Estimated by a model fitted to DFT

ZrO2 [P42/nmc], nitrogen migration by the vacancy mechanism, tetragonal, on O's site, paired with a vacancy of O, charge +1
functional: ML-r2SCAN
migration barrier: 1.13 eV

rutile TiO2, F_O-V_O pair, q = +3
functional: ML-r2SCAN
kinetic barrier to long-range diffusion: 1.04 eV

ZrSiO4 [I41/amd], Te atom at an interstitial site in the 0 charge state, zircon-type
functional: surrogate HSE06
kinetic barrier to long-range diffusion: 0.38 eV

Cu2O [Pn-3m], Ga_i^+3, cuprite
functional: ML-HSE06
migration energy: 0.58 eV

Ge [Fd-3m], Ta migration by the vacancy mechanism, diamond-cubic, on Ge's site, paired with a vacancy of Ge, charge +2
functional: surrogate r2SCAN
kinetic barrier to long-range diffusion: 1.59 eV

zinc-blende GaP, Mn_Ga–V_Ga complex in charge state -4
functional: estimated r2SCAN
migration enthalpy: 2.01 eV

zinc telluride (ZnTe), migration of the vanadium interstitial, triply positive
functional: ML-estimated r²SCAN
migration barrier: 1.18 eV

SnO2 [P42/mnm], Y migration by the interstitial mechanism, rutile, charge +3
functional: ML-r2SCAN
energy barrier for diffusion (excluding formation): 1.1 eV

SiC [P63mc], vacancy-mediated Mg diffusion, 4H, on Si's site, paired with a vacancy of Si, charge -1
functional: surrogate HSE06
hopping barrier for long-range diffusion: 4.65 eV

AlN [P63mc], P_N-V_N pair with charge +3, wurtzite
functional: surrogate r2SCAN
diffusion barrier: 3.51 eV

rock-salt MgO, interstitial Sb atoms in the +1 charge state
functional: estimated r2SCAN
activation energy for migration: 0.83 eV

SiO2 [P3221], migration of interstitial H, α-quartz, charge -1
functional: ML-predicted r2SCAN
activation energy for migration: 0.83 eV

CoSi2 [Fm-3m], Sc migration by the vacancy mechanism, fluorite-type, on Co's site, paired with a vacancy of Co
functional: estimated r2SCAN
migration barrier: 2.6 eV

In2O3 [Ia-3], mobile interstitial Pd in the +4 charge state, bixbyite
functional: ML-predicted r2SCAN
migration barrier: 1.73 eV

LaAlO3 [R-3c], +2 state of the interstitial Be atom, rhombohedral
functional: surrogate r2SCAN
long-range migration barrier: 1.34 eV

BN, Cr on interstitial sites in the +3 charge state, zinc-blende
functional: ML-predicted r2SCAN
activation energy for migration: 2.48 eV